Estimated by a model fitted to DFT

* monoclinic Ga$_{2}$O$_{3}$, Ga-Al pair (Ga$_{O}$–Al$_{Ga}$): estimated HSE06 E$_{b}$ for neutral defects (isolated defects minus complex) -0.07 eV